Neural-network predictions for possibly hypothetical materials (not simulated directly):

crystal & symmetry & system & theory & remark & result \\
\hline
amorphous Si16N34C35O15 at 2.773 g/cm³ & - & - & ML-r2SCAN+rVV10 & a learned potential made the glass & modulus of elasticity in tension 226 GPa \\
non-crystalline P–Te–S (22 at.% P, 55 at.% Te and 23 at.% S) & - & - & ML-r2SCAN+rVV10 & a learned potential made the glass & energy of formation ΔE$_f$ 0.07 eV per atom \\
Be8Ge7SiAs4P12 & P1 & - & ML-r2SCANh & - & estimated electronic band gap 1.57 eV \\
TiMnSn2B4O12 & R-3 & - & ML-r2SCAN+U & without LO-TO splitting & maximum zone-center phonon frequency (no LO-TO splitting) 1293 1/cm \\
rhombohedral ZrPt$_3$Ga$_3$ & R$\bar{3}$ & - & ML-r²SCAN & - & estimated electronic band gap 0.00 eV \\
tetragonal ZnGa$_2$SiN$_4$ & I$\bar{4}$2m & Ga antisite on the Zn site (GaZn) & ML-r2SCAN with HSE06 band edges & further charges may be stable & donor level (1+/0) above E$_v$ 3.89 eV \\
Ag(001) on a rock salt-type LiF(001) substrate & - & - & ML-r2SCAN+rVV10 with HSE06 band edges & - & n-SBH 6.07 eV \\
cubic KRaPaReO$_6$ & F$\bar{4}$3m & - & ML-HSE & - & estimated electronic band gap 1.99 eV \\